Within ML-r2SCAN, from the Fermi surface, MgSc$_2$N (space group P6$_3$/mmc) is found to have an average unscreened plasma frequency of 3.1 eV.

Ir$_3$Pb$_2$Ca$_2$ (space group C2/m) was studied in ML-r2SCAN, where its unscreened plasma frequency equals 2.9 eV.

Y$_8$La (space group I4/mmm) was studied in ML-r2SCAN, where its unscreened plasma frequency equals 2.4 eV.

Within ML-r2SCAN, BaY$_3$B$_4$O$_{12}$ (space group R32) is found to have an unscreened plasma frequency of 0.6 eV.

AlZn$_6$Ca$_2$ (space group P$\bar{3}$m1) was studied in ML-r2SCAN, where its unscreened plasma frequency equals 5.4 eV.

Pt$_3$Pd$_4$V$_2$ (space group C2/m) was studied in ML-r2SCAN, where its unscreened plasma frequency equals 2.8 eV.

Within ML-r2SCAN+rVV10, Mg$_2$ZnHf (space group R$\bar{3}$m) is found to have an unscreened plasma frequency of 4.2 eV.

Hf$_4$Ge$_2$BiSb (space group P$\bar{6}$m2) was studied in ML-r2SCAN, where its unscreened plasma frequency equals 2.7 eV.